Machine-learning estimates, not calculations

With ML-HSE06, we obtain for substitutional La on the Ga site with a single P atom replacing Sb as its nearest neighbour in GaSb-I a binding energy for all-neutral constituents of 0.41 eV.

Calculations on an interstitial Li atom next to a single Fe interstitial in anatase (TiO2) with ML-estimated HSE06 yield a pair binding energy at total charge +3 of -0.08 eV.

Calculations on substitutional W on the In sublattice beside S at an O site in bixbyite In2O3 (space group Ia-3) with estimated HSE06 yield a complex binding energy for total charge +3 of -0.03 eV.

Calculations on a complex of a single Ta atom replacing Hf and substitutional Fe on the Hf site at nearest-neighbour separation in monoclinic HfO2 with estimated HSE06 yield a complex binding energy for total charge +1 of 0.08 eV.

With surrogate HSE06, we obtain for a complex of substitutional lutetium on the aluminum sublattice and a Te_O substitution in α-Al2O3 (space group R-3c) a binding energy for Lu_Al(0) + Te_O(+2) → Lu_Al–Te_O(+2) of 0.82 eV.

With ML-estimated HSE06, we obtain for scandium substituting for molybdenum beside oxygen substituting for sulfur in 2H-MoS2 (space group P63/mmc) a fixed-charge binding energy (q = -2) of 0.5 eV.

Calculations on Y on the Zr sublattice immediately neighbouring a vacancy left by a missing Zr atom in HfZrO4 (space group Pc) (an ordered alloy) with ML-HSE06 yield a binding energy (positive if they attract) (Y_Zr(-1) + v_Zr(0) → Y_Zr–v_Zr(-1)) of 0.38 eV.

With ML-predicted HSE06, we obtain for the nearest-neighbour configuration of interstitial Cu and Ba on the Sn sublattice in tetragonal SnO a binding energy with the Fermi level at the conduction band's bottom of 0.06 eV.

With ML-estimated HSE06, we obtain for Si on As's site next to Sr on Ga's site in zinc-blende GaAs a reaction energy gain for Si_As(-1) + Sr_Ga(0) → Si_As–Sr_Ga(-1) of 0.19 eV.

With ML-predicted HSE06, we obtain for an As atom occupying a Ce site next to Sb in place of one Ce atom in ceria (CeO2) (space group Fm-3m) a neutral binding energy of 1.05 eV.

With surrogate HSE06, we obtain for La on the In site paired with a Li atom at an interstitial site in CuAu-I ordered InGaAs2 (space group P-4m2) (an ordered alloy) a binding energy at E_F = mid-gap of 0.09 eV.

Calculations on a Li atom occupying an Y site paired with substitutional Si on the Y sublattice in bixbyite Y2O3 with ML-HSE06 yield a pair binding energy at total charge -3 of 0.09 eV.

Calculations on a nearest-neighbor pair of zinc at a silicon site and aluminum replacing a silicon atom in 4H-SiC with ML-estimated HSE06 yield an association energy for Al_Si(-1) + Zn_Si(-1) → Al_Si–Zn_Si(-2) of -0.32 eV.

With ML-predicted HSE06, we obtain for the F_O-Nb_Hf pair in zircon-type HfSiO4 a binding energy when E_F lies at the valence band's top of -0.36 eV.

Calculations on a Be_Ga substitution paired with a Sr_Ga substitution in wurtzite GaN with ML-HSE06 yield a pair binding energy (Be_Ga(-1) + Sr_Ga(-1) → Be_Ga–Sr_Ga(-2)) of -0.12 eV.

Calculations on the Li interstitial and the P_Si substitutional defect on neighbouring sites in SiGe, ordered as zinc blende (the real alloy is random) with estimated HSE06 yield a binding energy for E_F pinned at the conduction band's bottom of 0.15 eV.

With ML-HSE06, we obtain for the C_N-Cu_B complex in cubic BN a neutral binding energy of 1.45 eV.

Calculations on As on Zn's site next to Ti on Ga's site in InGaZnO4 (space group P2/m) (an ordered alloy) with surrogate HSE06 yield a binding energy of the +2 complex of -0.2 eV.

With ML-estimated HSE06, we obtain for the Li_Al-Mn_Al pair in wurtzite AlN (space group P63mc) a binding energy with the Fermi level at mid-gap of -0.16 eV.

Calculations on a complex of S substituting for O and the Na_i defect at nearest-neighbour separation in α-quartz GeO2 (space group P3121) with ML-estimated HSE06 yield a binding energy (positive if they attract) (S_O(0) + Na_i(-1) → S_O–Na_i(-1)) of 0.64 eV.

Calculations on Bi substituting for C immediately neighbouring Ge occupying one C site in C (space group Fd-3m) with ML-estimated HSE06 yield a binding energy (positive if they attract) (Bi_C(+1) + Ge_C(0) + h⁺ → Bi_C–Ge_C(+2)) of -1.9 eV.

With ML-estimated HSE06, we obtain for the S_Si-Fe_i pair in silicon a complex binding energy, S_Si(+1) + Fe_i(0) → S_Si–Fe_i(+1) of 0.73 eV.

Calculations on the nearest-neighbour configuration of one Mo atom in place of a host Si atom and one Fe atom in an interstitial position in Si2N2O (space group Cmc21) with ML-HSE06 yield a binding energy of the pair in charge state +3 of -1.35 eV.

With ML-estimated HSE06, we obtain for an O atom at an interstitial site beside interstitial Ni in 2H-WS2 a binding energy (Fermi level at the valence band's top) of 0.23 eV.

Calculations on an extra, interstitial Zn atom beside B replacing a Zn atom in wurtzite ZnO with surrogate HSE06 yield a charge-neutral pair binding energy of 0.89 eV.

With ML-HSE06, we obtain for Mg on the Sn sublattice in the first coordination shell of B at a site normally held by Sn in rutile SnO2 a binding energy when E_F lies at the valence band's top of 1.07 eV.

With estimated HSE06, we obtain for Ti replacing a B atom next to a Cl atom at an interstitial site in zinc-blende BAs a binding energy of the 0 complex of 1.16 eV.

Calculations on C on Mg's site next to Cl on O's site in periclase (MgO) with ML-estimated HSE06 yield a stabilization energy of the pair in C_Mg(0) + Cl_O(+1) → C_Mg–Cl_O(+1) of 1.26 eV.

With ML-predicted HSE06, we obtain for Be on Ti's site next to Ga on O's site in antiferrodistortive SrTiO3 a reaction energy gain for Be_Ti(-2) + Ga_O(-1) → Be_Ti–Ga_O(-3) of 0.54 eV.

With ML-estimated HSE06, we obtain for antimony replacing a germanium atom beside carbon at a germanium site in diamond-cubic Ge (space group Fd-3m) a binding energy (attraction positive) for C_Ge(0) + Sb_Ge(+1) + e⁻ → C_Ge–Sb_Ge(0) of 0.06 eV.

With ML-HSE06, we obtain for Hf on Ga's site next to Si on Ga's site in β-Ga2O3 a complex binding energy for total charge +2 of -0.28 eV.

Calculations on the first-neighbour pair formed by the Al-on-Zr substitution and C at a site normally held by Zr in ZrSiO4 (space group I41/amd) with ML-predicted HSE06 yield a defect-pair binding energy for Al_Zr(-1) + C_Zr(0) → Al_Zr–C_Zr(-1) of 0.44 eV.